Estimates from a network trained on simulations for real and hypothetical materials:

Calculations on Mn16Fe21Ni8 in C2221 with ML-DFT-r2SCAN yield a bulk modulus of 134 GPa.

Calculations on Al4Mg3Te9(42-3) in No. 5 with ML-r2SCAN+rVV10 yield a surface energy of 0.5 J/m2.